Machine-learning estimates, not calculations

Task: estimate the estimated HSE06 result for an interstitial F atom with P substituting for O as its nearest neighbour in m-HfO2.
Answer: binding energy with the Fermi level at the host's own trapped hole's level 1.18 eV